Approximate values from a learned model (not simulated directly):

[ML-r2SCAN meta-GGA] Y2SrSnO6 (P21/c), (11-3) surface: ionization potential = 5.48 eV
[ML-DD-RSH-CAM] BaS₃ (P4̄2₁m), Cl_S defect (remark: further charges may be stable): transition level above valence band (+1/0) = 0.73 eV